Lab notebook, p. 12: C1 Cl4 Cu1 Fe1 O1, ML-estimated fundamental band gap = 3.75 eV
Lab notebook, p. 12: Ag9 Mn2 Nb3 S10 Te6, ML-estimated fundamental band gap = 2.00 eV
Lab notebook, p. 12: InK2GaSe3.8S0.2, ML-estimated fundamental band gap = 2.69 eV
Lab notebook, p. 12: Ge1 Se4 Sr1 Zn1, ML-estimated fundamental band gap = 2.64 eV
Lab notebook, p. 12: B2 F2 O3 Pb1, ML-estimated fundamental band gap = 5.44 eV
Lab notebook, p. 12: BaGa1.98Al0.02SnSe6, ML-estimated fundamental band gap = 2.00 eV
Lab notebook, p. 12: Hg1 K1 Sb1 Se3, ML-estimated fundamental band gap = 1.34 eV
Lab notebook, p. 12: Er0.9Gd0.1FeO3, ML-estimated fundamental band gap = 2.30 eV
Lab notebook, p. 12: V0.91Ti0.09O2, ML-estimated fundamental band gap = 0.79 eV
Lab notebook, p. 12: Sr2.18Y0.82Ge0.63Sb2.37Se8 (space group Pnma), ML-estimated fundamental band gap = 0.56 eV
Lab notebook, p. 12: Na2Ba0.25Ca0.75O2, ML-estimated fundamental band gap = 4.44 eV
Lab notebook, p. 12: Bi1 Li1 Nb2 S6, ML-estimated fundamental band gap = 0.79 eV